Output of a DFT surrogate for possibly hypothetical materials

Within ML-DFT (r2SCAN), GaMoAs2 (#164) is found to have an intensity reflection coefficient at 450 nm of 46.0 %. BaSrAl (#216) was studied in ML-r²SCAN+rVV10, where its intensity reflection coefficient at 450 nm equals 43.1 %. Within ML-DFT (r2SCAN), Sc2RhSi2 (#12) is found to have an intensity reflection coefficient at 450 nm of 45.8 %. La2Pt4Al3Ge (#13) was studied in ML-DFT (r2SCAN), where its intensity reflection coefficient at 450 nm equals 44.2 %. Within ML-DFT (r2SCAN), Pd8AuBi2 (C2/m) is found to have an intensity reflection coefficient at 450 nm of 55.3 %. Within ML-DFT (r2SCAN), LaMnAlGaCo2Si4 (P1) is found to have an intensity reflection coefficient at 450 nm of 47.7 %. Ti10Nb15Si2B3Ru20 (#71) was studied in ML-DFT (r2SCAN), where its intensity reflection coefficient at 450 nm equals 58.3 %. Within ML-DFT (r2SCAN), Y2TiSi6As2W8 (P-3m1) is found to have an intensity reflection coefficient at 450 nm of 48.3 %. Within ML-DFT (r2SCAN), MgPdCu (#74) is found to have an intensity reflection coefficient at 450 nm of 60.1 %. Nb2In4CoSi4Rh4 (#156) was studied in ML-DFT (r2SCAN), where its intensity reflection coefficient at 450 nm equals 48.3 %. Within ML-DFT (r2SCAN), YHfFe3Si2 (#8) is found to have an intensity reflection coefficient at 450 nm of 48.4 %. ScSr2Nb6 (#191) was studied in ML-DFT (r2SCAN), where its intensity reflection coefficient at 450 nm equals 53.1 %. Within ML-DFT (r2SCAN), Ba2Pd4CuGa3 (P-4m2) is found to have an intensity reflection coefficient at 450 nm of 45.6 %. Within ML-DFT (r2SCAN), Hf8Si (I4/mmm) is found to have an intensity reflection coefficient at 450 nm of 50.6 %. Within ML-DFT (r2SCAN), PrY2 (Fd-3m) is found to have an intensity reflection coefficient at 450 nm of 57.8 %. Y2Pt3Fe4Ge (#115) was studied in ML-DFT (r2SCAN), where its intensity reflection coefficient at 450 nm equals 49.3 %. HfN5Mo6 (#71) was studied in ML-DFT (r2SCAN), where its intensity reflection coefficient at 450 nm equals 52.4 %. Ba2Rh4Sn3Bi (P-4m2) was studied in ML-DFT (r2SCAN), where its intensity reflection coefficient at 450 nm equals 42.3 %. LaRhCrSi2 (#119) was studied in ML-DFT (r2SCAN), where its intensity reflection coefficient at 450 nm equals 45.9 %. ScZr6Ti2 (#191) was studied in ML-DFT (r2SCAN), where its intensity reflection coefficient at 450 nm equals 56.8 %. Within ML-DFT (r2SCAN), Mn8As4Se2SO (#63) is found to have an intensity reflection coefficient at 450 nm of 39.6 %. Sr2ZnPtBi4 (#38) was studied in ML-r²SCAN+rVV10, where its intensity reflection coefficient at 450 nm equals 46.7 %. TaCu3 (#123) was studied in ML-DFT (r2SCAN), where its intensity reflection coefficient at 450 nm equals 47.4 %. Within ML-DFT (r2SCAN), Ba2Al3Cu3AgPd3 (#44) is found to have an intensity reflection coefficient at 450 nm of 49.9 %. LuAmAs2 (#225) was studied in ML-r²SCAN+rVV10, where its intensity reflection coefficient at 450 nm equals 32.1 %. Within ML-DFT (r2SCAN), Y3SbP2 (#139) is found to have an intensity reflection coefficient at 450 nm of 35.5 %. SrCoNb2Ge2 (#99) was studied in ML-DFT (r2SCAN), where its intensity reflection coefficient at 450 nm equals 47.9 %. Within ML-DFT (r2SCAN), SrYMg4 (#216) is found to have an intensity reflection coefficient at 450 nm of 49.4 %. Within ML-DFT (r2SCAN), RhV2S4 (#194) is found to have an intensity reflection coefficient at 450 nm of 41.5 %. V5Au4Ir (#123) was studied in ML-DFT (r2SCAN), where its intensity reflection coefficient at 450 nm equals 56.4 %. Mn2Rh3Bi (P4/nmm) was studied in ML-DFT (r2SCAN), where its intensity reflection coefficient at 450 nm equals 49.8 %. Within ML-DFT (r2SCAN), SrAlGa5 (#123) is found to have an intensity reflection coefficient at 450 nm of 73.4 %.